According to an ML model of a dielectric-dependent hybrid+SOC, the PbSnO3–K0.5Na0.5SbO3 heterointerface on a (001) Sr0.5Pb0.5Zr0.75Ti0.25O3 substrate (remark: this method failed a lab check) has an electron barrier from the first layer into the second of -2.08 eV.

According to an ML model of a dielectric-dependent hybrid+SOC, the NaTa0.25Sb0.75O3–PbTi0.5Ge0.5O3 heterointerface on a (001) CaTiO3 substrate (remark: this method failed a lab check) has an electron barrier from the first layer into the second of 0.31 eV.

According to an ML model of a dielectric-dependent hybrid+SOC, the PbZr0.25Sn0.75O3–SrSnO3 heterointerface on a (001) SrSnO3 substrate (remark: this method failed a lab check) has an electron barrier from the first layer into the second of -0.43 eV.

At the ML model of a dielectric-dependent hybrid+SOC level, LaScO3/CaZr0.5Ti0.5O3 on AgNbO3(001) (remark: this method failed a lab check) shows an electron barrier from the first layer into the second of -1.76 eV.

According to an ML model of a dielectric-dependent hybrid+SOC, the Ca0.5Pb0.5SnO3–NaSbO3 heterointerface on a (001) PbTiO3 substrate (remark: this method failed a lab check) has an electron barrier from the first layer into the second of -1.96 eV.

According to an ML model of a dielectric-dependent hybrid+SOC, the β-Al0.5Ga1.5O3–β-Al0.75In0.5Ga0.75O3 heterointerface on a (001) β-Al0.5Ga1.5O3 substrate (remark: this method failed a lab check) has an electron barrier from the first layer into the second of -0.39 eV.

At the ML model of a dielectric-dependent hybrid+SOC level, the β-In0.25Ga1.75O3–β-Al0.75Ga1.25O3 heterointerface on a (010) β-AlIn0.5Ga0.5O3 substrate (remark: this method failed a lab check) shows an electron barrier from the first layer into the second of 0.94 eV.

According to an ML model of a dielectric-dependent hybrid+SOC, the SrSnO3–AgTaO3 heterointerface on a (001) PrScO3 substrate (remark: this method failed a lab check) has an electron barrier from the first layer into the second of 0.01 eV.

According to an ML model of a dielectric-dependent hybrid+SOC, the YAl0.5Sc0.5O3–SrZr0.5Hf0.5O3 heterointerface on a (001) Na0.5Ag0.5SbO3 substrate (remark: this method failed a lab check) has an electron barrier from the first layer into the second of -1.11 eV.

According to an ML model of a dielectric-dependent hybrid+SOC, β-AlIn0.25Ga0.75O3/β-AlGaO3 on β-Al0.25Ga1.75O3(010) (remark: this method failed a lab check) has an electron barrier from the first layer into the second of 0.49 eV.

At the ML model of a dielectric-dependent hybrid+SOC level, the Sr0.5Ca0.5ZrO3–KTaO3 heterointerface on a (001) SrHf0.5Ti0.5O3 substrate (remark: this method failed a lab check) shows an electron barrier from the first layer into the second of -1.92 eV.

According to an ML model of a dielectric-dependent hybrid+SOC, the Ba0.5Ca0.5Zr0.5Hf0.5O3–KTaO3 heterointerface on a (001) SrTiO3 substrate (remark: this method failed a lab check) has an electron barrier from the first layer into the second of -1.88 eV.

According to an ML model of a dielectric-dependent hybrid+SOC, the Ba0.5Pb0.5HfO3–SrSnO3 heterointerface on a (001) SrTiO3 substrate (remark: this method failed a lab check) has an electron barrier from the first layer into the second of -0.48 eV.

At the ML model of a dielectric-dependent hybrid+SOC level, the Ba0.5Sr0.5HfO3–BaHf0.5Sn0.5O3 heterointerface on a (001) SrZr0.5Ti0.5O3 substrate (remark: this method failed a lab check) shows an electron barrier from the first layer into the second of 0.78 eV.

At the ML model of a dielectric-dependent hybrid+SOC level, the Ba0.5Pb0.5Hf0.75Ti0.25O3–PbHfO3 heterointerface on a (001) SrSnO3 substrate (remark: this method failed a lab check) shows an electron barrier from the first layer into the second of -0.04 eV.

At the ML model of a dielectric-dependent hybrid+SOC level, the BiAl0.25Sc0.75O3–Y0.5Bi0.5Al0.25Sc0.75O3 heterointerface on a (001) LSAT substrate (remark: this method failed a lab check) shows an electron barrier from the first layer into the second of 0.75 eV.

At the ML model of a dielectric-dependent hybrid+SOC level, the K0.5Ag0.5SbO3–LaAlO3 heterointerface on a (001) KNbO3 substrate (remark: this method failed a lab check) shows an electron barrier from the first layer into the second of 3.83 eV.

According to an ML model of a dielectric-dependent hybrid+SOC, the Sr0.5Pb0.5HfO3–K0.5Ag0.5Ta0.5Sb0.5O3 heterointerface on a (001) SrZr0.75Ti0.25O3 substrate (remark: this method failed a lab check) has an electron barrier from the first layer into the second of -0.53 eV.

At the ML model of a dielectric-dependent hybrid+SOC level, YAl0.5Sc0.5O3/Ba0.5Sr0.5Zr0.5Ge0.5O3 on SrTiO3(001) (remark: this method failed a lab check) shows an electron barrier from the first layer into the second of -0.61 eV.

According to an ML model of a dielectric-dependent hybrid+SOC, the LaScO3–KTaO3 heterointerface on a (001) SrTiO3 substrate (remark: this method failed a lab check) has an electron barrier from the first layer into the second of -2.68 eV.

At the ML model of a dielectric-dependent hybrid+SOC level, the BaTiO3–AgTa0.5Nb0.5O3 heterointerface on a (001) SrTiO3 substrate (remark: this method failed a lab check) shows an electron barrier from the first layer into the second of -0.17 eV.

At the ML model of a dielectric-dependent hybrid+SOC level, β-In0.25Ga1.75O3/β-AlGaO3 on β-Al1.25In0.25Ga0.5O3(010) (remark: this method failed a lab check) shows an electron barrier from the first layer into the second of 1.41 eV.

At the ML model of a dielectric-dependent hybrid+SOC level, K0.5Na0.5NbO3/LaAl0.75Sc0.25O3 on BaZrO3(001) (remark: this method failed a lab check) shows an electron barrier from the first layer into the second of 2.60 eV.

At the ML model of a dielectric-dependent hybrid+SOC level, the PbHf0.25Sn0.75O3–BaSn0.5Ge0.5O3 heterointerface on a (001) YInO3 substrate (remark: this method failed a lab check) shows an electron barrier from the first layer into the second of -2.28 eV.